ML estimates for known or invented materials (not calculations):

[an ML model of a dielectric-dependent hybrid + spin-orbit coupling] SrxPb1−xZrO3 (x = 0.5)/LaxBi1−xLuO3 (x = 0.5) heterojunction grown on La0.5Bi0.5Al0.5Sc0.5O3(001) (remark: this method failed a lab check): valence band discontinuity ΔE_v (positive if higher in Sr0.5Pb0.5ZrO3) = 0.01 eV
[an ML model of a dielectric-dependent hybrid + spin-orbit coupling] Sr0.5Pb0.5TiO3/Y0.5Bi0.5Al0.25Sc0.75O3 on KTaO3(001) (remark: this method failed a lab check): valence band discontinuity ΔE_v (positive if higher in Sr0.5Pb0.5TiO3) = 0.04 eV
[an ML model of a dielectric-dependent hybrid + spin-orbit coupling] BaTiO3/KxNa1−xNbO3 (x = 0.5) heterojunction grown on LaScO3(001) (remark: this method failed a lab check): valence band discontinuity ΔE_v (positive if higher in BaTiO3) = 0.08 eV
[an ML model of a dielectric-dependent hybrid + spin-orbit coupling] PbTiO3/SrxPb1−xHfO3 (x = 0.5) heterojunction grown on NaNbO3(001) (remark: this method failed a lab check): valence band discontinuity ΔE_v (positive if higher in PbTiO3) = 0.24 eV